# Estimates from a network trained on simulations

Calculations on LiAu3In3 [P4/nmm] with ML-r2SCAN meta-GGA yield an electrical resistivity at 300 K of 15.6 μΩ·cm. With ML-r2SCAN meta-GGA, we obtain for Zr$_{3}$Ti$_{8}$Sn$_{3}$HgAs$_{3}$N [P4/nmm, no. 129] an electrical resistivity at 300 K of 59 μΩ·cm.